ML-r2SCAN+rVV10 predicts that AgAuI4 (P21/c) (remark: without LO-TO splitting) has a highest phonon wavenumber at q = 0 (without LO–TO splitting) of 182 cm^-1.
ML-r2SCANh gives LaAg2Zr2NbO9 (Fmmm) (remark: without LO-TO splitting) a highest phonon wavenumber at q = 0 (without LO–TO splitting) of 839 cm^-1.
ML-r2SCAN meta-GGA gives Sc8C5N3 (Cmmm) (remark: without LO-TO splitting) a highest phonon wavenumber at q = 0 (without LO–TO splitting) of 963 cm^-1.
ML-r2SCANh gives LiCa4Pb3OF15 (P3m1) (remark: without LO-TO splitting) a highest phonon wavenumber at q = 0 (without LO–TO splitting) of 544 cm^-1.
ML-r2SCAN meta-GGA gives SrSc2Hf4S12 (C2/m) (remark: without LO-TO splitting) a highest phonon wavenumber at q = 0 (without LO–TO splitting) of 347 cm^-1.
ML-r2SCAN meta-GGA predicts that Lu2SnO5 (I41md) (remark: without LO-TO splitting) has a highest phonon wavenumber at q = 0 (without LO–TO splitting) of 713 cm^-1.
ML-r2SCAN+rVV10 predicts that Ag2BeSnTeSe3 (Cm) (remark: without LO-TO splitting) has a highest phonon wavenumber at q = 0 (without LO–TO splitting) of 487 cm^-1.
ML-r2SCAN+rVV10 gives CdIn4As4Se (R3m) (remark: without LO-TO splitting) a highest phonon wavenumber at q = 0 (without LO–TO splitting) of 232 cm^-1.